Estimated by a model fitted to DFT

the RuAl(110)–WSi-terminated W$_5$Si$_3$(110) (W5Si3 structure) interface was studied in surrogate r2SCAN+rVV10 (remark: this method has passed no lab check, and failed one on pairs that react), where its separation work equals 4.78 J/m2. TaB(001) grown on CdCN$_2$(01-12) was studied in surrogate r2SCAN+rVV10 (remark: this method failed a lab check: work of separation), where its ideal work of separation (W$_{sep}$) equals 1.9 J/m2. Within surrogate r2SCAN+rVV10, the Fe(110)–MgB-terminated MgB$_2$(10−14) (aluminium diboride structure) interface (remark: this method has passed no lab check, and failed one on pairs that react) is found to have a separation work of 3.44 J/m2. Sc$_2$O$_3$(110) grown on AlF$_3$(11-20) was studied in surrogate r2SCAN+rVV10, where its ideal work of separation (W$_{sep}$) equals 1.63 J/m2. the AgMg(110)–TaN-terminated TaN(10−11) (tungsten carbide structure) interface was studied in surrogate r2SCAN+rVV10 (remark: this method has passed no lab check, and failed one on pairs that react), where its separation work equals 2.39 J/m2. Within surrogate r2SCAN+rVV10, P63/mmc MoSe2(0001) on Fddd BaAu2P4(011) is found to have an ideal work of separation (W$_{sep}$) of 0.36 J/m2. ScRh$_3$(100) grown on NdMg$_2$(100) was studied in surrogate r2SCAN+rVV10, where its ideal work of separation (W$_{sep}$) equals 3.85 J/m2. P4/mmm TiAlN2(001) [rock salt (100)] on Pnnm OsP2(010) was studied in surrogate r2SCAN+rVV10 (remark: this method failed a lab check: work of separation), where its ideal work of separation (W$_{sep}$) equals 2.44 J/m2. Within surrogate r2SCAN+rVV10, ZrRh$_3$(110) grown on AlAs(110) (remark: this method failed a lab check: work of separation) is found to have an ideal work of separation (W$_{sep}$) of 3.37 J/m2. Im-3m Li(111) on P63/mmc MnSb(10-10) was studied in surrogate r2SCAN+rVV10, where its ideal work of separation (W$_{sep}$) equals 1.96 J/m2. Within surrogate r2SCAN+rVV10, YSi(111) grown on Pt$_5$Se$_4$(001) is found to have an ideal work of separation (W$_{sep}$) of 2.11 J/m2. Im-3m Nb(110) on P-62m Yb3Si5(10-11) was studied in surrogate r2SCAN+rVV10, where its ideal work of separation (W$_{sep}$) equals 3.1 J/m2. BaAg$_5$(11-21) grown on Ba$_3$SiO$_5$(110) was studied in surrogate r2SCAN+rVV10 (remark: this method failed a lab check: work of separation), where its ideal work of separation (W$_{sep}$) equals 1.08 J/m2. Bi$_2$O$_2$Te(101) grown on TiO$_2$(110) [P4$_2$/mnm] was studied in surrogate r2SCAN+rVV10, where its ideal work of separation (W$_{sep}$) equals 0.49 J/m2. hexagonal Hf(10-10) deposited on monoclinic PrCuS2(001) was studied in surrogate r2SCAN+rVV10 (remark: this method failed a lab check: work of separation), where its ideal work of separation (W$_{sep}$) equals 2.44 J/m2. Within surrogate r2SCAN+rVV10, ZrGe(001) grown on ZrRu(100) is found to have an ideal work of separation (W$_{sep}$) of 3.85 J/m2. TaO$_2$(100) grown on SeO$_2$(100) was studied in surrogate r2SCAN+rVV10 (remark: this method failed a lab check: work of separation), where its ideal work of separation (W$_{sep}$) equals 1.03 J/m2. the Cu(111)–SrMoO$_4$(001) (scheelite structure) interface was studied in surrogate r2SCAN+rVV10 (remark: this method failed a lab check: a work of adhesion's change between two substrates), where its separation work equals 0.64 J/m2. the Pd(001)–CaWO$_4$(001) (scheelite structure) interface was studied in surrogate r2SCAN+rVV10 (remark: this method failed a lab check: a work of adhesion's change between two substrates), where its separation work equals 0.75 J/m2. CdTe(110) grown on K$_3$OI(110) was studied in surrogate r2SCAN+rVV10, where its ideal work of separation (W$_{sep}$) equals 0.24 J/m2. Within surrogate r2SCAN+rVV10, TiAl(101) on TiSi2(111) (C49 structure) (remark: this method has passed no lab check, and failed one on pairs that react) is found to have a separation work of 3.19 J/m2. WN(10-10) grown on hexagonal CuAlO$_2$(10-10) was studied in surrogate r2SCAN+rVV10 (remark: this method failed a lab check: work of separation), where its ideal work of separation (W$_{sep}$) equals 0.97 J/m2. the Tl(0001)–TiO2-terminated BaTiO$_3$(001) (cubic perovskite structure) interface was studied in surrogate r2SCAN+rVV10 (remark: this method failed a lab check: a work of adhesion's change between two substrates), where its separation work equals 0.72 J/m2. Within surrogate r2SCAN+rVV10, V$_3$B$_4$(001) grown on MgB$_2$(0001) is found to have an ideal work of separation (W$_{sep}$) of 5.57 J/m2. Within surrogate r2SCAN+rVV10, V$_5$Si$_3$(100) grown on HgCdTe$_2$(001) [zincblende (100)] (remark: this method failed a lab check: work of separation) is found to have an ideal work of separation (W$_{sep}$) of 2.47 J/m2. Within surrogate r2SCAN+rVV10, SiO$_2$(001) [P4$_1$2$_1$2] grown on CaH$_2$(100) is found to have an ideal work of separation (W$_{sep}$) of 2.22 J/m2. PrB$_6$(111) grown on ScAl$_3$C$_3$(0001) was studied in surrogate r2SCAN+rVV10 (remark: this method failed a lab check: work of separation), where its ideal work of separation (W$_{sep}$) equals 1.62 J/m2. YbHg(100) grown on LiBr(100) was studied in surrogate r2SCAN+rVV10 (remark: this method failed a lab check: work of separation), where its ideal work of separation (W$_{sep}$) equals 0.52 J/m2. Within surrogate r2SCAN+rVV10, Bi$_4$Se$_3$(0001) grown on HfRu(100) is found to have an ideal work of separation (W$_{sep}$) of 2.89 J/m2. AuSn(10-11) grown on GaSb(100) was studied in surrogate r2SCAN+rVV10 (remark: this method failed a lab check: work of separation), where its ideal work of separation (W$_{sep}$) equals 1.16 J/m2. Ba$_2$In$_2$O$_5$(100) grown on GeS(100) was studied in surrogate r2SCAN+rVV10, where its ideal work of separation (W$_{sep}$) equals 1.09 J/m2. Within surrogate r2SCAN+rVV10, I4/mcm Mo5Si3(100) on I4/mcm V5Si3(100) is found to have an ideal work of separation (W$_{sep}$) of 5.28 J/m2.